{"compound": "MnY₄O₈", "space_group": "C2", "method": "ML-r2SCAN+U", "hole effective mass [m_e]": 5.2}
{"compound": "Mg₂SiGeP₄", "space_group": "I4̄", "method": "ML-HSE06 with spin-orbit coupling where it matters, averaged at 300 K, over all directions", "average effective mass of holes with the HSE06 hybrid functional [m_e]": 0.59}
{"compound": "Ba2HoAsO6", "space_group": "Fm-3m", "method": "ML-r²SCAN", "hole effective mass [m_e]": 2.38}
{"compound": "Sr₃MnH₇", "space_group": "P4/mbm", "method": "ML-r²SCAN", "hole effective mass [m_e]": 8.0}
{"compound": "CaReF₆", "space_group": "C2/m", "method": "ML-r²SCAN", "hole effective mass [m_e]": 21.5}
{"compound": "LiSrScSe₃", "space_group": "C2/m", "method": "ML-r2SCAN+rVV10", "hole effective mass [m_e]": 0.67}
{"compound": "La₄Cu₃WO₁₂", "space_group": "P6₃/mmc", "method": "ML-r2SCAN+U", "hole effective mass [m_e]": 6.8}
{"compound": "Na₄SrU₃O₁₂", "space_group": "Im3̄m", "method": "ML-r²SCAN", "hole effective mass [m_e]": 2.20}
{"compound": "C₇H₄ONBr", "space_group": "P2₁", "method": "ML-r2SCAN+rVV10", "hole effective mass [m_e]": 5.3}
{"compound": "H₂LuWO₄(PO₄)", "space_group": "Ibca", "method": "ML-r²SCAN", "hole effective mass [m_e]": 8.0}
{"compound": "Sr4Cr2WO13", "space_group": "Cmm2", "method": "ML-r²SCAN", "hole effective mass [m_e]": 7.9}
{"compound": "LiNbO3-type MgSiO₃", "method": "ML-r²SCAN", "hole effective mass [m_e]": 2.68}
{"compound": "NASICON-type KSn₂(PO₄)₃", "method": "ML-r²SCAN", "hole effective mass [m_e]": 10.2}
{"compound": "ZnFe₈Co₃Pb₂O₁₈", "space_group": "P1", "method": "ML-r²SCAN", "hole effective mass [m_e]": 7.7}
{"compound": "Mn₃In₈Br₂₀", "space_group": "R32", "method": "ML-r2SCAN+rVV10", "hole effective mass [m_e]": 4.0}
{"compound": "Be₁₄H₂₀MnN₁₈S₂", "space_group": "P1̄", "method": "ML-r2SCAN+rVV10", "hole effective mass [m_e]": 10.7}
{"compound": "Ca3(MoO3)2Cl2", "space_group": "C2", "method": "ML-r²SCAN", "hole effective mass [m_e]": 6.9}
{"compound": "YB₁₂CP", "space_group": "Ima2", "method": "ML-r²SCAN", "hole effective mass [m_e]": 0.65}
{"compound": "CoNbO₄", "space_group": "C222₁", "method": "ML-r2SCAN+U", "hole effective mass [m_e]": 3.7}
{"compound": "RbGdSnTe₃", "space_group": "Cmcm", "method": "ML-r2SCAN+rVV10", "hole effective mass [m_e]": 0.49}
{"compound": "C8H16N6O6S2", "space_group": "P-1", "method": "ML-r2SCAN+rVV10", "hole effective mass [m_e]": 9.1}
{"compound": "Rh3Fe2AlO9", "space_group": "P-3m1", "method": "ML-r²SCAN", "hole effective mass [m_e]": 4.2}
{"compound": "Ni₃ZrO₅", "space_group": "P3", "method": "ML-r2SCAN+U", "hole effective mass [m_e]": 5.6}
{"compound": "Si₉H₁₅NO₂", "space_group": "P1̄", "method": "ML-r2SCAN+rVV10", "hole effective mass [m_e]": 3.9}